Learned estimates of DFT results for possibly hypothetical materials:

With ML-r²SCAN+rVV10, we obtain for Si23Sb38Te39 glass (at.%) (remark: a learned potential made the glass) a mass density (ρ) of 5.19 g cm⁻³. With ML-r2SCAN, we obtain for Cr2Nb3Ru2V5(120) surface (Cmmm) an E_vac − EF of 4.01 eV.